For the model, Mo2NdCaO8 gets an ML-estimated phononic thermal conductivity of 2.71 W/mK.
For the model, PbSn4S7 gets an ML-estimated phononic thermal conductivity of 0.57 W/mK.
For the model, TiGeIr2 gets an ML-estimated phononic thermal conductivity of 3.13 W/mK.